Calculated results with some random noise added

approximate HSE run on β-Ga₂O₃, nitrogen substitutional on oxygen paired with lithium in an interstitial position (N_O–Liᵢ) finished: binding energy for (N_O–Liᵢ)[0] from N_O[−] + Liᵢ[+] (positive means attraction) = 0.58 eV
approximate HSE run on ferroelectric orthorhombic HfO₂, titanium substitutional on hafnium paired with hydrogen in an interstitial position (Ti_Hf–Hᵢ) finished: binding energy for (Ti_Hf–Hᵢ)[2−] from Ti_Hf[−] + Hᵢ[−] (positive means attraction) = 0.36 eV
approximate HSE run on 4H-SiC in P63mc, Mg on Si's site next to interstitial H finished: binding energy for neutral pair from neutral constituents (positive means attraction) = 3.34 eV
approximate HSE run on Si, substitutional aluminum dopant paired with interstitial silicon (Al_Si–Siᵢ) (remark: Al_Si–Si_i(+1) has rearranged away from the named sites) finished: binding energy for (Al_Si–Siᵢ)[+] from Al_Si[−] + Siᵢ[2+] (positive means attraction) = 1.59 eV
approximate HSE run on InGaZnO4 in P2/m, Ga on Zn's site next to Sn on Ga's site, an ordered alloy finished: binding energy for (Ga_Zn–Sn_Ga)[2+] from Ga_Zn[+] + Sn_Ga[+] (positive means attraction) = -0.73 eV
approximate HSE run on corundum (Al₂O₃), carbon substitutional on aluminum paired with a lanthanum substitutional on aluminum (CAl–LaAl) (remark: C_Al–La_Al(-4) has rearranged away from the named sites; the host may rearrange around C_Al–La_Al(-4); C_Al–La_Al(-4) may not be converged; the host may rearrange around C_Al(-3)) finished: binding energy for (C_Al–La_Al)[4−] from C_Al[3−] + La_Al[0] + e⁻ (positive means attraction) = 2.38 eV
approximate HSE run on GaN, beryllium substitutional on gallium paired with a zinc substitutional on gallium (BeGa–ZnGa) finished: binding energy for (Be_Ga–Zn_Ga)[−] from Be_Ga[0] + Zn_Ga[−] (positive means attraction) = 0.27 eV
approximate HSE run on hexagonal La2O3 in P-3m1, N on O's site next to interstitial H finished: binding energy for neutral pair from neutral constituents (positive means attraction) = 3.8 eV
approximate HSE run on monoclinic ZrO2 in P21/c, Ti on Zr's site next to a vacancy of O finished: binding energy for Fermi energy at the conduction band edge (positive means attraction) = 0.15 eV
approximate HSE run on zinc-blende CdTe in F-43m, Cl on Te's site next to a vacancy of Te (remark: the host may rearrange around Cl_Te–v_Te(+1)) finished: binding energy for neutral pair from neutral constituents (positive means attraction) = 0.21 eV
approximate HSE run on AlN, scandium substitutional on aluminum paired with a vacant nitrogen site (ScAl–VN) finished: binding energy for (Sc_Al–Va_N)[2+] from Sc_Al[0] + Va_N[2+] (positive means attraction) = 0.38 eV
approximate HSE run on GaAs, arsenic on the gallium site paired with a magnesium substitutional on gallium (AsGa–MgGa) finished: binding energy for neutral pair from neutral constituents (positive means attraction) = 1.66 eV